Estimates for ideal, clean interfaces

According to surrogate r2SCAN+rVV10, BST50 (110) [I4mm] [perovskite (100)] grown on alumina (100) [C2/m] has an interfacial work of separation of 2.08 J/m².
At the surrogate r2SCAN+rVV10 level, P4/mmm TiAl(101) on P6/mmm LaCu2(10-11) shows an interfacial work of separation of 2.49 J/m².
At the surrogate r2SCAN+rVV10 level, Cmcm SrSn(001) on Pna21 ZnSiN2(100) (remark: this method failed a lab check: work of separation) shows an interfacial work of separation of 1.5 J/m².
At the surrogate r2SCAN+rVV10 level, zirconium silicon selenide (001) [P4/nmm] grown on copper disulfide (100) [Pa-3] shows an interfacial work of separation of 0.29 J/m².